Properties predicted by machine learning for materials that may not exist.

Within ML-r²SCAN+D4, a (20-1)-oriented surface of Ac4SbS3 [#12] is found to have an E_vac − E_F of 2.42 eV.
A (210)-oriented surface of KCuGe [#198] was studied in ML-DFT-r2SCAN, where its E_vac − E_F equals 2.86 eV.
Within ML-DFT-r2SCAN, the (041) surface of Nd2Fe3CoGe4 [C222] is found to have an E_vac − E_F of 3.84 eV.
A (102)-oriented surface of LiCaH [#129] was studied in ML-DFT-r2SCAN, where its E_vac − E_F equals 2.74 eV.
Within ML-DFT-r2SCAN, a (11-21)-oriented surface of Mg3LaPd2 [#191] is found to have an E_vac − E_F of 3.40 eV.
A (0001)-oriented surface of V6Rh7Bi7 [#146] was studied in ML-DFT-r2SCAN, where its E_vac − E_F equals 4.08 eV.
Within ML-DFT-r2SCAN, a (103)-oriented surface of ZnCu4In2 [#139] is found to have an E_vac − E_F of 4.36 eV.
A (001)-oriented surface of Ba3Pb2O3 [#129] was studied in ML-r²SCAN+rVV10, where its E_vac − E_F equals 1.95 eV.